Approximate values: calculated results with some random noise added.

At the approximate r2SCAN level, the diffusion activation energy Q for Nb migration by the vacancy mechanism in Rh (Fm-3m, fcc, on Rh's site, paired with a vacancy of Rh) is about 3.51 eV.
The approximate HSE06 functional places the complex binding energy (EF at the CBM, energy cost of separating the pair) for C on Ga's site next to Ge on Ga's site in wurtzite GaN (P63mc) at about 0.33 eV.
For β-AlIn0.25Ga0.75O3/β-Ga2O3 on β-Al0.25Ga1.75O3(001), the conduction band discontinuity ΔEc (positive if higher in β-Ga₂O₃) at the approximate dielectric-dependent hybrid+SOC level of theory is -0.8 eV.
Entry for a cubic RbI(100)/rhombohedral Ga₂O₃(011̄2) junction: approximate r²SCAN+rVV10 work of separation = about 0.3 J/m^2.
Within the approximate HSE06 (Ansatz, on a learned potential's structure, coarse mesh) approximation, the average segregation energy per defect for the Cu Σ19(331) GB with S substituting for Cu at the open site in the 2× supercell takes the value -0.68 eV.
This section concerns F on O's site next to F on O's site in wurtzite BeO (P63mc), whose metastable acceptor ionization energy (0/-) in approximate HSE06 is 8.10 eV.
In the approximate r²SCAN+rVV10 with HSE06 band edges description of the hexagonal BaNiO₃(101̄0)/rhombohedral Fe₂O₃(011̄2) interface, the conduction band discontinuity ΔEc (positive if higher in BaNiO₃) is about -0.5 eV.
